Surrogate-model predictions

| formula | theory | remark | result |
|---|---|---|---|
| TiAl (110)/PdF4 (100) interface | ML-predicted r2SCAN+rVV10 | this method failed a lab check: work of separation | separation work 6.74 J/m^2 |
| Fm-3m ScAs(100) on P63/m Nb3Te4(10-10) | ML-predicted r2SCAN+rVV10 | - | separation work 0.99 J/m^2 |
| FeAl3Si2 (001)/CuAu (101) interface | ML-predicted r2SCAN+rVV10 | - | separation work 2.86 J/m^2 |
| Cr2AlC (0001)/Sr4As2O (001) interface | ML-predicted r2SCAN+rVV10 | this method failed a lab check: work of separation | separation work 1.5 J/m^2 |
| Mg2Ge (111)/Bi2Te3 (0001) interface | ML-predicted r2SCAN+rVV10 | - | separation work 0.66 J/m^2 |
| P4/mmm FeNi(100) on I4/mmm TiAl3(001) | ML-predicted r2SCAN+rVV10 | - | separation work 3.97 J/m^2 |
| Ti3InN (111)/RbTmO2 (0001) interface | ML-predicted r2SCAN+rVV10 | this method failed a lab check: work of separation | separation work 0.47 J/m^2 |
| ScAl3 (100)/TaB (010) interface | ML-predicted r2SCAN+rVV10 | - | separation work 3.9 J/m^2 |
| Pm-3m SrTl(111) on R3m MoS2(0001) | ML-predicted r2SCAN+rVV10 | this method failed a lab check: work of separation | separation work 1.13 J/m^2 |
| Im-3m Nb(110) on P63/mmc Lu(10-11) | ML-predicted r2SCAN+rVV10 | - | separation work 3.3 J/m^2 |
| LiZnP (110)/SrZrN2 (10-14) interface | ML-predicted r2SCAN+rVV10 | - | separation work 0.94 J/m^2 |
| Cu (100)/Sc3InN (100) interface | ML-predicted r2SCAN+rVV10 | - | separation work 2.66 J/m^2 |
| InP (111)B/RbHoSe2 (0001) interface | ML-predicted r2SCAN+rVV10 | - | separation work 0.5 J/m^2 |
| LaCd (110)/ZrN (100) interface | ML-predicted r2SCAN+rVV10 | - | separation work 1.83 J/m^2 |
| CuS2 (100)/In (001) interface | ML-predicted r2SCAN+rVV10 | - | separation work 0.87 J/m^2 |
| NdSb (100)/MgPSe3 (0001) interface | ML-predicted r2SCAN+rVV10 | this method failed a lab check: work of separation | separation work 0.51 J/m^2 |
| Hf (10-10)/LaMg3 (110) interface | ML-predicted r2SCAN+rVV10 | - | separation work 2.39 J/m^2 |
| SrHg (100)/La3TaO7 (001) interface | ML-predicted r2SCAN+rVV10 | this method failed a lab check: work of separation | separation work 0.88 J/m^2 |
| P63/mmc V2AlC(0001) on P63/mmc BaAgP(0001) | ML-predicted r2SCAN+rVV10 | this method failed a lab check: work of separation | separation work 0.83 J/m^2 |
| LaOS (110)/Pr2O2Se (0001) interface | ML-predicted r2SCAN+rVV10 | - | separation work 0.86 J/m^2 |
| film of Ca (001) on Zr-terminated Zr2SnC (0001) | ML-predicted r2SCAN+rVV10 | this method has passed no lab check, and failed one on pairs that react | ideal work of separation (W_sep) 1.83 J/m^2 |
| WS2 (0001)/MgCN2 (01-12) interface | ML-predicted r2SCAN+rVV10 | - | separation work 0.33 J/m^2 |
| Pm-3m TiIr3(100) on R-3m As(0001) | ML-predicted r2SCAN+rVV10 | - | separation work 2.47 J/m^2 |
| Y2Ti2O7 (100)/BeO (11-20) interface | ML-predicted r2SCAN+rVV10 | - | separation work 0.95 J/m^2 |
| YGe (001)/LaCuOS (001) interface | ML-predicted r2SCAN+rVV10 | this method failed a lab check: work of separation | separation work 2.22 J/m^2 |
| film of Pb (001) on Mo2B (101) | ML-predicted r2SCAN+rVV10 | this method has passed no lab check, and failed one on pairs that react | ideal work of separation (W_sep) 2.19 J/m^2 |
| I4/mmm In(001) on Pm-3m Ca3BiN(110) | ML-predicted r2SCAN+rVV10 | this method failed a lab check: work of separation | separation work 1.13 J/m^2 |
| Y3Ge5 (001)/SrHfO3 (010) interface | ML-predicted r2SCAN+rVV10 | this method failed a lab check: work of separation | separation work 1.15 J/m^2 |
| ZrPtGe (001)/SrAgP (0001) interface | ML-predicted r2SCAN+rVV10 | this method failed a lab check: work of separation | separation work 1.85 J/m^2 |
| rock-salt NbN (100)/PtCoO2 (11-20) interface | ML-predicted r2SCAN+rVV10 | - | separation work 2.67 J/m^2 |
| YbHg (110)/GaF3 (01-12) interface | ML-predicted r2SCAN+rVV10 | this method failed a lab check: work of separation | separation work 1.83 J/m^2 |
| ZrGe2 (010)/YSe (100) interface | ML-predicted r2SCAN+rVV10 | - | separation work 1.99 J/m^2 |